# Machine-learning estimates (not calculations)

ML-r2SCAN+rVV10 predicts that C12H32N2O20Ru4Sn6 in P-1 has a θD of 283 K.

ML-r2SCAN gives Na3Li9Ca12Ga4P16 in No. 5 a θD of 462 K.

ML-r2SCAN+U gives Ti3Ni3Pb2O13 in P-6m2 a θD of 442 K.

ML-r2SCAN predicts that Ni3Ce2S2 in C2/m has a θD of 292 K.

ML-r2SCAN+rVV10 predicts that Ag2ZnGeTe4 in No. 121 has a θD of 174 K.

ML-r2SCAN predicts that Nd2CuSnO6 in No. 11 has a θD of 432 K.

ML-r2SCAN predicts that CaMg2Al in No. 63 has a θD of 413 K.

ML-r2SCAN+rVV10 predicts that Pb15ZrO17 in Pmm2 has a θD of 188 K.

ML-r2SCAN+rVV10 gives Y3O3SeF in R-3m a θD of 453 K.

ML-r2SCAN+rVV10 gives Sr19Ga8N7 in No. 225 a θD of 295 K.

ML-r2SCAN predicts that hafnium tin carbide in No. 194 has a θD of 362 K.

ML-r2SCAN predicts that Ru2RhGa3 in No. 123 has a θD of 429 K.